Approximate values from a learned model for known or invented materials (not simulated directly):

formula & space group & theory & plasma frequency [eV] \\
\hline
HfCu4Zn3 & R-3m & ML-r2SCAN & 5.29 \\